These calculated values have been blurred a little, so none is exact

Al2O3, +1 state of mobile interstitial Ag, corundum
functional: approximate HSE06
migration barrier (within the (0 0 1) plane): 1.41 eV

monoclinic HfO2, first-neighbour pair formed by Zr on the Hf sublattice and a single S atom replacing O
functional: approximate HSE06
+2/0 level relative to the VBM: 2.03 eV